# Estimates from a network trained on simulations for possibly hypothetical materials

[ML-r2SCAN+rVV10 with HSE06 band edges] AlGaAs2(112) [zincblende (110)] grown on La3TaO7(001): band offset VBM(AlGaAs2) − VBM(La3TaO7) = 2.94 eV
[ML-r2SCAN+rVV10 with HSE06 band edges] CdAs2O6(10-11) grown on rhombohedral Al2O3(0001): band offset VBM(CdAs2O6) − VBM(Al2O3) = -1.01 eV
[ML-r2SCAN+rVV10 with HSE06 band edges] InGaP2(112) [zincblende (110)] grown on ZnF2(100): band offset VBM(InGaP2) − VBM(ZnF2) = 4.28 eV
[ML-r2SCAN+rVV10 with HSE06 band edges] BP(100) grown on Si(110), fit 2: band offset VBM(BP) − VBM(Si) = -0.22 eV